According to ML-r²SCAN+rVV10, RbNa7Y7MgAg14Br45 (P-1) has a D_calc of 4.63 g/cm³.
According to ML-r²SCAN + spin-orbit coupling, BaAs2Se4 (P21/c) has a valence-band spin splitting Δv of 0.00 meV.
According to ML-r²SCAN and HSE06, La3PdO6 (Cmc21) has a vibrational part of the static dielectric constant of 14.7.
At the ML-r²SCAN level, Mn6WFe5 (Immm) shows a spin polarization at EF of -15 %.
At the ML-r²SCAN+rVV10 level, the P63/mmc Sm (0001)/Cmcm CrB (021) interface shows a contact potential difference Φ(Sm) − Φ(CrB) of -1.75 eV.
At the ML-r²SCAN with HSE06 band edges level, Cs vacancy in Cs3AgSi4 (Pmmn) (in the growth that favours it most) (remark: further charges may be stable) shows a formation energy at the VBM for charge state +2 of 1.56 eV.
According to ML-r²SCAN, Be2Ge2NP3 (C2) has a maximum e31,f of 0.191 C/m².
At the ML-r²SCAN level, AgGaO(SeO4) (C2/c) shows a valence band DOS mass of 7.6 m_0.
At the ML-r²SCAN level, BiPd2GaO6 (R3) shows a hole effective mass in the ab plane of 2.02 m_0.
According to ML-r²SCAN, KLi3Sn20 (P-4m2) has a formation energy E_f calculated with spin–orbit coupling (SOC) of -0.08 eV/atom.
According to ML-HSE06 + spin-orbit coupling, In0.8125Ga0.1875P/In0.9375Al0.0625As on InP(110) has an estimated bandgap of In0.9375Al0.0625As of 0.494 eV.
At the ML-r²SCAN level, SrHoGeBS2O4 (P-1) shows a Debye temperature TD of 366 K.
According to ML-r²SCAN, BaLaPt2As2 (P63/mmc) has a DOS(EF) (with SOC) of 0.285 per eV per atom.
According to ML-r²SCAN, Fr16K7Eu8TlF48 (P1) has a formation energy E_f calculated with spin–orbit coupling (SOC) of -3.32 eV/atom.
At the ML-r²SCAN level, YIr6Ge4 (P-6m2) shows an ε2 at 1.5 eV excluding the intraband (Drude) term of 22.9.
According to ML-r²SCAN+U+rVV10, C3H9F6Mn3O2V2 (P2221) has a largest sphere-integrated spin magnetic moment of 4.22 Bohr magnetons.
At the ML-r²SCAN level, RhNiP6 (Cm) shows an elastic constant C12 of 73 GPa.
According to ML-HSE, Si3Sb4O12 (I-43d) has an electronic zero-frequency reflectivity R(0) of 0.089.
According to ML-r²SCAN shifted to the HSE06 gap, CaPd(BO3)2 (R-3) has an absorption coefficient at 589 nm from direct transitions of 0.0 per μm.
According to ML-r²SCAN, AlRuO4 (I41md) has a lowest energy among non-FM spin configurations, referenced to FM of -134 meV per magnetic atom.
At the ML-r²SCAN level, Hf2Co2Zn (P4/mbm) shows a mean-field transition temperature TMF of 565 K.
At the ML-r²SCAN level, FeIn35P36 (P3m1) shows a Young's modulus of 86 GPa.
At the ML-r²SCAN+U level, Mg3Ge3V2O12 (R3) shows a lowest energy among non-FM spin configurations, referenced to FM of -2 meV per magnetic atom.
According to ML-r²SCAN+rVV10, K5CoPoO2 (P4/mmm) has an electron mass parallel to the c-axis of 1.32 m_0.